lanthanum gate on a-SiO2
functional: ML-r2SCAN meta-GGA
remark: a learned potential made the glass; this method failed a lab check
WF_eff: 3.2 eV

crystalline ScZrN2 on amorphous ZrO2 with 2 O/nm² between them
functional: ML-r2SCAN meta-GGA
remark: a learned potential made the glass; this method failed a lab check
WF_eff: 3.8 eV

crystalline W3ZrC4 gate on a-ZrO2, with 2 O/nm² at the interface
functional: ML-r2SCAN meta-GGA
remark: a learned potential made the glass; this method failed a lab check
WF_eff: 4.6 eV

largely disordered PtZr on amorphous Al2O3 with 7 O/nm² between them
functional: ML-r2SCAN meta-GGA
remark: a learned potential made the glass; this method failed a lab check
WF_eff: 4.1 eV

largely disordered Zr3Ni on amorphous ZrO2 with 7 O/nm² between them
functional: ML-r2SCAN meta-GGA
remark: a learned potential made the glass; this method failed a lab check
WF_eff: 3.5 eV

IrHf gate on a-HfO2
functional: ML-r2SCAN meta-GGA
remark: a learned potential made the glass; this method failed a lab check
WF_eff: 3.7 eV

largely disordered CrHf gate on a-HfO2
functional: ML-r2SCAN meta-GGA
remark: a learned potential made the glass; this method failed a lab check
WF_eff: 3.6 eV

crystalline titanium carbide gate on a-SiO2
functional: ML-r2SCAN meta-GGA
remark: a learned potential made the glass; this method failed a lab check
WF_eff: 4.7 eV

Os3Mo on amorphous ZrO2
functional: ML-r2SCAN meta-GGA
remark: a learned potential made the glass; this method failed a lab check
WF_eff: 4.4 eV

HfNi gate on a-HfO2, with 7 O/nm² at the interface
functional: ML-r2SCAN meta-GGA
remark: a learned potential made the glass; this method failed a lab check
WF_eff: 3.8 eV

CdPt gate on a-Al2O3, with 2 O/nm² at the interface
functional: ML-r2SCAN meta-GGA
remark: a learned potential made the glass; this method failed a lab check
WF_eff: 5.1 eV

Sr3Fe on amorphous ZrO2 with 4.5 O/nm² between them
functional: ML-r2SCAN meta-GGA
remark: a learned potential made the glass; this method failed a lab check
WF_eff: 3.5 eV

crystalline MoHfC2 gate on a-HfSiO4
functional: ML-r2SCAN meta-GGA
remark: a learned potential made the glass; this method failed a lab check
WF_eff: 4.4 eV

crystalline Ir3Ni gate on a-HfO2
functional: ML-r2SCAN meta-GGA
remark: a learned potential made the glass; this method failed a lab check
WF_eff: 4.9 eV

Rh3Ba gate on a-Al2O3
functional: ML-r2SCAN meta-GGA
remark: a learned potential made the glass; this method failed a lab check
WF_eff: 3.5 eV

MnV on amorphous ZrO2
functional: ML-r2SCAN meta-GGA
remark: a learned potential made the glass; this method failed a lab check
WF_eff: 4.1 eV

crystalline HfNb gate on a-Al2O3
functional: ML-r2SCAN meta-GGA
remark: a learned potential made the glass; this method failed a lab check
WF_eff: 3.7 eV

crystalline MoIrC2 gate on a-HfO2
functional: ML-r2SCAN meta-GGA
remark: a learned potential made the glass; this method failed a lab check
WF_eff: 4.5 eV

crystalline Ti3MoC4 on amorphous Al2O3
functional: ML-r2SCAN meta-GGA
remark: a learned potential made the glass; this method failed a lab check
WF_eff: 4.2 eV

PbRe gate on a-Al2O3
functional: ML-r2SCAN meta-GGA
remark: a learned potential made the glass; this method failed a lab check
WF_eff: 4.1 eV

crystalline MoNb gate on a-Al2O3
functional: ML-r2SCAN meta-GGA
remark: a learned potential made the glass; this method failed a lab check
WF_eff: 4.1 eV

largely disordered ReTl on amorphous ZrO2
functional: ML-r2SCAN meta-GGA
remark: a learned potential made the glass; this method failed a lab check
WF_eff: 4.0 eV

IrSb on amorphous ZrO2
functional: ML-r2SCAN meta-GGA
remark: a learned potential made the glass; this method failed a lab check
WF_eff: 4.7 eV

crystalline chromium nitride gate on a-Al2O3
functional: ML-r2SCAN meta-GGA
remark: a learned potential made the glass; this method failed a lab check
WF_eff: 4.0 eV